Machine-learning estimates, not calculations

[ML-estimated hybrid DFT (HSE06)] ZrSiO4 [I41/amd], C on O's site next to a vacancy of Zr: binding energy (C_O^{4+} + V_Zr^{4-} → (C_O-V_Zr)^{0}, positive means attraction) = 6.19 eV
[ML-estimated hybrid DFT (HSE06)] wurtzite gallium nitride [P6_3mc], complex formed by Zr at the Ga position and B at the Ga position (Zr_Ga–B_Ga): binding energy (B_Ga^{0} + Zr_Ga^{+} → (B_Ga-Zr_Ga)^{+}, positive means attraction) = 0.16 eV
[ML-DFT (r2SCAN)] zinc blende cadmium telluride, C–vacancy pair moving on the Te sublattice, 2- charge state: migration barrier = 1.77 eV
[ML-predicted hybrid DFT (HSE06)] 4H-silicon carbide, complex formed by Cl at the C position and Al at the Si position (Cl_C–Al_Si) (remark: shallow levels aren't counted): ε(+/0) − E_v = 2.52 eV
[ML-hybrid DFT (HSE06)] anatase titanium dioxide [I4_1/amd], complex formed by an O self-interstitial and a Ti vacancy (O_i–V_Ti) (remark: shallow levels aren't counted): ε(2+/+) − E_v = 1.27 eV
[ML-predicted hybrid DFT (HSE06)] hafnium silicate (HfSiO4) [I4_1/amd], complex formed by Re at the Si position and La at the Hf position (Re_Si–La_Hf) (remark: shallow levels aren't counted): ε(2+/+) − E_v = 2.53 eV
[ML-hybrid DFT (HSE06)] zinc blende ZnSe, complex formed by W at the Zn position and C at the Zn position (W_Zn–C_Zn): binding energy (C_Zn^{0} + W_Zn^{+} → (C_Zn-W_Zn)^{+}, positive means attraction) = 0.65 eV
[estimated hybrid DFT (HSE06)] hexagonal boron nitride, complex formed by an interstitial Li atom and Sb at the B position (Li_i–Sb_B): binding energy (neutral defects, positive means attraction) = 2.49 eV